CaCuN (space group P42/mmc) | ML-r²SCAN+U and PBEsol+U | reflectance below the gap 0.30